Compound, Space group, Functional, Estimated VBM–CBM gap [eV]
Ta7AuLa8O32, P1, ML-HSE06, 2.31
CaBa2As2, Cmc2_1, ML-HSE06, 1.75
CdRbKSiS4, I222, ML-HSE06, 3.94
ScAuS2, R3m, ML-HSEsol, 1.69
NaCaBN2, Pnma, ML-HSE06, 3.56
Cr2N9H24I3, P6_3/mmc, ML-HSE06, 4.35
Mo2VSr4AsO12, C2/c, ML-HSE06, 1.33
PtSe2O5, C2/c, ML-HSE06, 2.69
AlBeHgCuTe4, Pc, ML-HSE06, 1.87
AuY3O6, P2/m, ML-HSE06, 3.32
Ag3SbCl8, C222, ML-HSE06, 0.93
Zn6LaO8Cl, P3, ML-HSE06, 2.30
CsZnAlF6, Imma, ML-HSE06, 7.43
Cs3Rb2Y2In3Br20, P-6m2, ML-HSE06, 3.52
AgHP2O6, P212121, ML-HSE06, 4.72
GaWO6H3, P6_3, ML-HSE06, 5.46
NbRbCs2Se4, Pnma, ML-HSEsol, 2.84
Zn2Al3Sb3TeSe, P2_12_12_1, ML-DD-r2SCANH with spin-orbit coupling, 1.87
La3ScMn2S8, Fd-3m, ML-HSE06, 2.61
TaNaS4, P1, ML-GW (G₀W₀@r2SCAN), 2.27
VAsO4F, Pmmn, ML-HSE06, 3.39
Bi2Fe3Mg2Ba6As6, Ibam, ML-HSE06, 0.29
Hf6KO11N, C2/c, ML-HSE06, 5.15
Na3AlSb2, Ibam, ML-DD-r2SCANH with spin-orbit coupling, 1.50
FeCo2CuO, P4/mmm, ML-HSE06, 0.00
Si13H7Br2N2O2, P-1, ML-HSE06, 1.92
C6H5AlF2O2, P1, ML-HSE06, 4.82
CaHfGeSi4As2, P3m1, ML-HSE06, 0.00
Mo2BeO4, Ima2, ML-HSE06, 1.93
USb2P2O, P4/nmm, ML-HSE06, 0.00
Y2OSe2, Ibam, ML-HSE06, 1.28
RbIrS2, R-3m, ML-HSE06 with spin-orbit coupling, 2.22